Approximate values from a learned model for possibly hypothetical materials:

crystal, symmetry, case, method, remark, result
Y3Au4Al7, Immm, (107) surface, ML-r²SCAN, -, surface energy 1.33 J/m2
Mg2Al2O5, "P21/c, no. 14", at 300 K, ML-r²SCAN, -, phonon thermal conductivity of the isotopically pure crystal 13.2 W/(m·K)
amorphous S19Sb30Te47Se4, -, -, ML-r²SCAN with HSE06's shift, a learned potential made the glass; this method failed a lab check, estimated Tauc bandgap Eg 0.75 eV
Al13C2, "R-3m, no. 166", -, ML-r²SCAN, -, average linear thermal expansion coefficient at 300 K 13.6 10⁻⁶/K
Cs3ZnInPtS5, "P42/mcm, no. 132", -, ML-r²SCAN and r²SCAN+rVV10, -, static dielectric constant ε0 8.3
amorphous Fe65Ta13B13Si9, -, -, ML-r²SCAN, a learned potential made the glass; the modulus is about 15% above a fully relaxed glass's, elastic modulus 167 GPa
Si₀.₇₅La₀.₁₅Al₀.₁O₁.₈₇₅ glass, -, -, ML-r²SCAN, a learned potential made the glass, dielectric constant κ (static) 6.57
AuSi, "C2/m, no. 12", -, ML-r²SCAN, -, estimated band gap 0.00 eV
KTa0.75Nb0.25O3/SrGeO3 on SrTiO3(001), -, -, an ML model of a dielectric-dependent hybrid + spin-orbit coupling, this method failed a lab check, VBM of KTa0.75Nb0.25O3 relative to SrGeO3 -0.37 eV
"(Ga,Nb)Ox-inserted amorphous SiO2/HfO2 (inserted cations: 75% Ga, 25% Nb)", -, -, ML-r²SCAN, a learned potential made the glass; this method failed a lab check; the HfO2 is largely crystalline, ΔVth 0.091 V
amorphous Ca0.6Hf0.4O1.02N0.25/GaN heterojunction, -, -, ML-r²SCAN with hybrid band edges, a learned potential made the glass; this method failed a lab check, electron injection barrier 1.30 eV
amorphous Ge0.7Ta0.3O2.15 on monolayer MoSe2, -, -, ML-r²SCAN with hybrid band edges, a learned potential made the glass; this method failed a lab check, electron injection barrier 0.68 eV
amorphous Si95Co5 oxide, -, -, ML-r²SCAN+rVV10, a learned potential made the glass, formation energy -2.95 eV atom⁻¹
Sc3B5Sb, Cmcm, "neutral Sb vacancy, Sb-rich", ML-r²SCAN, -, defect formation energy 2.01 eV
P41212 TeO2(101) on I23 Bi12GeO20(110), -, -, ML-r²SCAN+rVV10, this method failed a lab check, interfacial work of separation 0.64 J/m2
AlGaAs2 (001) with a ZrIr3 overlayer, -, -, ML-r²SCAN, -, interfacial energy 0.59 J/m2
"amorphous silicon-carbon-nitrogen-hydrogen (31 at.% Si, 43 at.% C, 18 at.% N and 8 at.% H, mass density 2.497 g cm⁻³)", -, -, ML-r²SCAN+rVV10, a learned potential made the glass, elastic modulus 203 GPa
Ni2Te2O7F2, P-1, -, ML-r²SCAN+U+rVV10, -, effective mass of electrons 0.46 m_0
amorphous Nb0.9Sm0.1O1.75N0.44 on GaN, -, -, ML-r²SCAN with hybrid band edges, a learned potential made the glass; this method failed a lab check; 4f levels left out, electron injection barrier 0.41 eV
Ru, P63/mmc, dilute Ca solute, ML-r²SCAN, -, solution enthalpy referenced to the pure solute element 2.90 eV
Cd2ZnI6, "Cm, no. 8", -, ML-r²SCANh, -, static dielectric constant ε0 7.1
"Pnma NiGe (101)/R-3m B6O (10-11), lattice match 2", -, -, ML-r²SCAN+rVV10, this method failed a lab check, interfacial work of separation 2.98 J/m2
amorphous Zn72Fe15In9Sn4 oxide, -, -, ML-r²SCAN, a learned potential made the glass, dielectric constant κ (static) 13.6
Ca3MgMo4O16, P-4, -, ML-r²SCAN+rVV10, -, estimated band gap 3.72 eV
amorphous Si58Zr24Ge18 oxide, -, -, ML-r²SCAN with HSE06's shift, a learned potential made the glass; this method failed a lab check, estimated Tauc bandgap Eg 5.92 eV
P6/mmm YB2(10-11) on Fm-3m Ar(100), -, -, ML-r²SCAN+rVV10, this method failed a lab check, interfacial work of separation 0.15 J/m2
Bi2CaHfO6, "P21/c, no. 14", -, ML-r²SCAN, -, shear modulus μ 57 GPa
solid solution of thallium in molybdenum at a temperature of 500 K, -, -, ML-r²SCAN, -, grain-boundary segregation free energy ΔG_seg -1.38 eV
In0.875Al0.125As0.6875P0.3125/GaP on InP(001), -, -, ML-HSE06 + spin-orbit coupling, this method failed a lab check, CBM of GaP relative to In0.875Al0.125As0.6875P0.3125 0.17 eV
Zr4AgC2, "Cmcm, no. 63", (1 1 1)-oriented surface, ML-r²SCAN, -, work function φ 3.50 eV
Ni2GaO2(FeO3), "Pbam, no. 55", -, ML-HSE, -, estimated band gap 2.94 eV
YbCuPb, "P-62m, no. 189", (11-21)-oriented surface, ML-r²SCAN, -, work function φ 3.73 eV